Surrogate-model predictions

Within ML-estimated r2SCAN+rVV10, Sr2GeSe4(010) [Ama2]/GeS(001) [Pnma] is found to have a work of separation of 0.52 J/m².

Within ML-estimated r2SCAN+rVV10, the Ir(001)–NaF(110) (rock salt structure) interface (remark: this method failed a lab check: a work of adhesion's change between two substrates) is found to have a work of separation of 0.72 J/m².

Within ML-estimated r2SCAN+rVV10, NbIr(110) [P4/mmm]/Co(110) [Fm-3m] is found to have a work of separation of 4.6 J/m².

Im-3m Mo(100) on I-42m Cu2CdGeTe4(110) was studied in ML-estimated r2SCAN+rVV10 (remark: this method failed a lab check: work of separation), where its work of separation equals 3.12 J/m².

InBi(001) [P4/nmm]/AlAsO4(01-12) [P3_121] was studied in ML-estimated r2SCAN+rVV10 (remark: this method failed a lab check: work of separation), where its work of separation equals 0.75 J/m².

the Rh(001)–Sn-terminated Zr2SnC(0001) (211 MAX structure) interface was studied in ML-estimated r2SCAN+rVV10 (remark: this method has passed no lab check, and failed one on pairs that react), where its work of separation equals 4.05 J/m².

Within ML-estimated r2SCAN+rVV10, YAg(111) [Pm-3m]/ThSe2(001) [Pnma] (remark: this method failed a lab check: work of separation) is found to have a work of separation of 1.64 J/m².

AuZn(100) [Pm-3m]/BiOCl(001) [P4/nmm] was studied in ML-estimated r2SCAN+rVV10 (remark: this method failed a lab check: work of separation), where its work of separation equals 0.42 J/m².

TiB2(10-11) [P6/mmm]/Sr2Ge(010) [Pnma] was studied in ML-estimated r2SCAN+rVV10 (remark: this method failed a lab check: work of separation), where its work of separation equals 1.77 J/m².

W2C(101) [Pbcn]/V3Sn(111) [Pm-3n] was studied in ML-estimated r2SCAN+rVV10, where its work of separation equals 5.62 J/m².

Li(100) [Im-3m]/LaVO4(001) [P2_1/c] was studied in ML-estimated r2SCAN+rVV10 (remark: this method failed a lab check: work of separation), where its work of separation equals 1.44 J/m².

I4/mcm CoSn2(101) on I-42d CuAlSe2(101) was studied in ML-estimated r2SCAN+rVV10 (remark: this method failed a lab check: work of separation), where its work of separation equals 0.68 J/m².

W(100) [Im-3m]/Nb3Te(110) [Pm-3n] was studied in ML-estimated r2SCAN+rVV10, where its work of separation equals 6.09 J/m².

Within ML-estimated r2SCAN+rVV10, P63/mmc Hf3Al3C5(0001) on P63/mcm Hf5Al3N(10-10) is found to have a work of separation of 2.9 J/m².

Ta2C(01-11) [P-3m1]/Mo5Si3(101) [I4/mcm] was studied in ML-estimated r2SCAN+rVV10, where its work of separation equals 4.66 J/m².

Within ML-estimated r2SCAN+rVV10, Cmc21 BaZnF4(010) on R-3m RbTmS2(0001) is found to have a work of separation of 0.25 J/m².

Ca(111) [Fm-3m]/MgF2(101) [P4_2/mnm] was studied in ML-estimated r2SCAN+rVV10 (remark: this method failed a lab check: work of separation), where its work of separation equals 0.72 J/m².

Within ML-estimated r2SCAN+rVV10, the Rh(001)–LiGaO2(010) (β-NaFeO2 structure) interface (remark: this method failed a lab check: a work of adhesion's change between two substrates) is found to have a work of separation of 1.78 J/m².

BaAg5(0001) [P6/mmm]/LaYO3(110) [Pnma] was studied in ML-estimated r2SCAN+rVV10 (remark: this method failed a lab check: work of separation), where its work of separation equals 1.22 J/m².

Pm-3m YZn(100) on Pm-3m Ca3BiN(110) was studied in ML-estimated r2SCAN+rVV10 (remark: this method failed a lab check: work of separation), where its work of separation equals 1.34 J/m².

P63/mmc Ho(10-10) on Fd-3m LaNi2(100) was studied in ML-estimated r2SCAN+rVV10, where its work of separation equals 2.75 J/m².

Within ML-estimated r2SCAN+rVV10, V6Si5(110) [Ibam]/BiTaO4(010) [Pnna] (remark: this method failed a lab check: work of separation) is found to have a work of separation of 0.69 J/m².

Within ML-estimated r2SCAN+rVV10, LaInO3(100) [Pnma]/RuSb2(010) [Pnnm] is found to have a work of separation of 1.01 J/m².

NaCl(110) [Fm-3m]/ScPdSb(110) [F-43m] was studied in ML-estimated r2SCAN+rVV10, where its work of separation equals 0.52 J/m².

Within ML-estimated r2SCAN+rVV10, Sb2Te(0001) [P-3m1]/HfZrO4(001) [P-1] [baddeleyite (001)] (remark: this method failed a lab check: work of separation) is found to have a work of separation of 0.39 J/m².

Ga(010) on YAlO3(001) (orthorhombic perovskite structure) was studied in ML-estimated r2SCAN+rVV10 (remark: this method failed a lab check: a work of adhesion's change between two substrates), where its work of separation equals 1.03 J/m².

InN(0001)A [P6_3mc]/GaN(111)A [F-43m] was studied in ML-estimated r2SCAN+rVV10, where its work of separation equals 2.4 J/m².

Within ML-estimated r2SCAN+rVV10, Im-3m K(110) on F-43m InSb(110) (remark: this method failed a lab check: work of separation) is found to have a work of separation of 0.79 J/m².

SrSn(001) [Cmcm]/MgSiN2(120) [Pna2_1] was studied in ML-estimated r2SCAN+rVV10 (remark: this method failed a lab check: work of separation), where its work of separation equals 1.36 J/m².

R-3m RbSmO2(10-14) on P63mc CdSe(11-20) was studied in ML-estimated r2SCAN+rVV10, where its work of separation equals 0.6 J/m².

Within ML-estimated r2SCAN+rVV10, LiGa(100) [Fd-3m]/V2AlC(0001) [P6_3/mmc] is found to have a work of separation of 2.85 J/m².

Within ML-estimated r2SCAN+rVV10, I-42d AgAlS2(101) on Pmn21 Cu2MgSiSe4(010) is found to have a work of separation of 0.36 J/m².